Estimated by a model fitted to DFT

compound; space group; system; method; remark; result
monoclinic HfO2; -; single Fe interstitial with a vacancy on the Hf sublattice as its nearest neighbour; ML-estimated HSE06; -; binding energy at E_F = mid-gap 4.11 eV
4H-SiC; -; Mg on Si's site next to Mn on C's site; surrogate HSE06; shallow levels aren't counted; thermodynamic 0/-1 level above the valence band 1.65 eV
monoclinic ZrO2; -; interstitial H paired with a Na interstitial; estimated HSE06; -; charge-conserving binding energy for H_i(+1) + Na_i(+1) → H_i–Na_i(+2) -0.04 eV
GaN; P63mc; Ti in interstitial configuration with charge +4, wurtzite; ML-predicted HSE06; -; energy barrier for diffusion (excluding formation) 1.69 eV